Machine-learning estimates, not calculations

[ML-predicted r2SCAN+rVV10] V₃Sb(111) (Pm3̄n)/HfTe₅(010) (Cmcm): separation work = 1.89 J m-2
[ML-predicted r2SCAN+rVV10] Co₂Si(101) (Pnma)/GeSb₂Te₄(0001) (R3̄m) (remark: this method failed a lab check: work of separation): separation work = 1.69 J m-2
[ML-predicted r2SCAN+rVV10] WC(101̄0) (P6̄m2)/CuAlO₂(112̄0) (R3̄m) (remark: this method failed a lab check: work of separation): separation work = 1.36 J m-2
[ML-predicted r2SCAN+rVV10] P-4m2 CdZnTe2(100) [zincblende (110)] on P4/nmm BaHCl(001): separation work = 0.3 J m-2
[ML-predicted r2SCAN+rVV10] MnPd(001) (P4/mmm)/Co₂FeAl(100) (Fm3̄m): separation work = 5.27 J m-2
[ML-predicted r2SCAN+rVV10] Fm-3m Ca(110) on F-43m AlP(100) (remark: this method failed a lab check: work of separation): separation work = 2.25 J m-2
[ML-predicted r2SCAN+rVV10] Mo₂N(001) (I4₁/amd)/Y₂C(0001) (R3̄m): separation work = 2.87 J m-2
[ML-predicted r2SCAN+rVV10] Im-3m Fe(110) on Pm-3m ZrRh3(100): separation work = 4.49 J m-2
[ML-predicted r2SCAN+rVV10] Ta₃AlC₂(0001) (P6₃/mmc)/Sm₂O₂S(0001) (P3̄m1) (remark: this method failed a lab check: work of separation): separation work = 2.66 J m-2
[ML-predicted r2SCAN+rVV10] MgBr₂(0001) (P3̄m1)/LuTaO₄(010) (P2/c): separation work = 0.25 J m-2
[ML-predicted r2SCAN+rVV10] Pnnm CrB4(101) on P42/nmc ZrO2(001) (remark: this method failed a lab check: work of separation): separation work = 1.45 J m-2
[ML-predicted r2SCAN+rVV10] MgF₂(100) (P4₂/mnm)/Ba₂SnO₄(001) (I4/mmm): separation work = 0.27 J m-2
[ML-predicted r2SCAN+rVV10] NdSb(100) (Fm3̄m)/NaBr(100) (Fm3̄m) (remark: this method failed a lab check: work of separation): separation work = 0.27 J m-2
[ML-predicted r2SCAN+rVV10] Mo₃B₂(201) (P4/mbm)/MoC(101̄0) (P6̄m2): separation work = 5.02 J m-2
[ML-predicted r2SCAN+rVV10] CoAl(110) on Sr-ended SrHfO3(010) (orthorhombic perovskite structure) (remark: this method failed a lab check: a work of adhesion's change between two substrates): ideal work of separation (W_sep) = 0.95 J m-2
[ML-predicted r2SCAN+rVV10] Na(110) on NbSi2(11−21) (C40 structure) (remark: this method has passed no lab check, and failed one on pairs that react): ideal work of separation (W_sep) = 1.31 J m-2